A fitted model's guesses for real and hypothetical materials

C₁₄H₁₄N₂Se₃ (space group Amm2, orthorhombic) by ML-r²SCAN+SOC → valence spin splitting 0.4 meV
CuZrO₃ (space group R3̄c, rhombohedral) by ML-r²SCAN+SOC → valence spin splitting 0.0 meV
PbCd₂F₈ (space group I4̄2m, tetragonal) by ML-r²SCAN+SOC → valence spin splitting 2.2 meV
C₁₀H₈I₂N₂In (space group C2/c, monoclinic) by ML-r²SCAN+SOC → valence spin splitting 0.0 meV
Cs₃NaPo₂ (space group P1̄, triclinic) by ML-r²SCAN+SOC → valence spin splitting 0.0 meV
SrAl₄Te₇ (space group Pmn2₁, orthorhombic) by ML-r²SCAN+SOC → valence spin splitting 3.1 meV
Ag₂In₂GeO₆ (space group Cc, monoclinic) by ML-r²SCAN+SOC → valence spin splitting 3.5 meV
Tl₂ThTe₃ (space group Pnma, orthorhombic) by ML-r²SCAN+SOC → valence spin splitting 0.0 meV
NaSbF₆ (space group R3̄, rhombohedral) by ML-r²SCAN+SOC → valence spin splitting 0.0 meV
Na7MgPS13O3 (space group Cc) by ML-r²SCAN+SOC → valence spin splitting 0.0 meV
Ba2Sr4SiGe2O12 (space group Pnma) by ML-r²SCAN+SOC → valence spin splitting 0.0 meV
Ca₃Mg₃P₄O₁₆ (space group P2₁2₁2₁, orthorhombic) by ML-r²SCAN+SOC → valence spin splitting 0.0 meV
K₂CeY₂Zr₂O₁₀ (space group I4/mmm, tetragonal) by ML-r²SCAN+SOC → valence spin splitting 0.0 meV
Cd₂SnSe₃F₂ (space group Pnma, orthorhombic) by ML-r²SCAN+SOC → valence spin splitting 0.0 meV
LaSiFeO5 (space group P3121) by ML-r²SCAN+SOC → valence spin splitting 0.4 meV
La₃AlO₆ (space group Cmc2₁, orthorhombic) by ML-r²SCAN+SOC → valence spin splitting 5.2 meV
BaAgScS₃ (space group R3, rhombohedral) by ML-r²SCAN+SOC → valence spin splitting 0.0 meV
LiZrF₅ (space group I4₁/a, tetragonal) by ML-r²SCAN+SOC → valence spin splitting 0.0 meV
K₇Th₆F₃₁ (space group R3, rhombohedral) by ML-r²SCAN+SOC → valence spin splitting 4.0 meV
Ag5GeO4 (space group Pnnm) by ML-r²SCAN+SOC → valence spin splitting 0.0 meV
Al₃Ag₃SnS₈ (space group R3̄m, rhombohedral) by ML-r²SCAN+SOC → valence spin splitting 0.0 meV
NaMg2IrF8 (space group P-3m1) by ML-r²SCAN+SOC → valence spin splitting 0.0 meV
BaGa₂Ta₂N₆ (space group I4/mmm, tetragonal) by ML-r²SCAN+SOC → valence spin splitting 0.0 meV
C₁₆H₁₃Cl₂Np (space group P1̄, triclinic) by ML-r²SCAN+SOC → valence spin splitting 0.0 meV
Pr2O2Te (space group I4/mmm) by ML-r²SCAN+SOC → valence spin splitting 0.0 meV
KRb₃LuInF₁₀ (space group I4mm, tetragonal) by ML-r²SCAN+SOC → valence spin splitting 0.4 meV
Rb₂NaBiF₆ (space group Fm3̄m, cubic) by ML-r²SCAN+SOC → valence spin splitting 0.0 meV
C₁₅H₁₄Y₄O (space group P2₁, monoclinic) by ML-r²SCAN+SOC → valence spin splitting 0.1 meV
Rb₂NaP (space group P6₃/mmc, hexagonal) by ML-r²SCAN+SOC → valence spin splitting 0.0 meV
CaGa₂I₆ (space group P4₂/m, tetragonal) by ML-r²SCAN+SOC → valence spin splitting 0.0 meV
Si11H20Cl2GeBr2 (space group Cc) by ML-r²SCAN+SOC → valence spin splitting 2.4 meV
KRb₃Na₂P₂ (space group P3m1, trigonal) by ML-r²SCAN+SOC → valence spin splitting 0.0 meV